Surrogate-model predictions

tetragonal GeO$_{2}$ (100)/YF$_{3}$ (010) | ML-r²SCAN+rVV10 | work of separation (WoS) 0.37 J/m²